Approximate values from a learned model for possibly hypothetical materials

tetragonal AlCoTa2 (I4/mmm); ML-r2SCAN; lowest plasmon energy 20 eV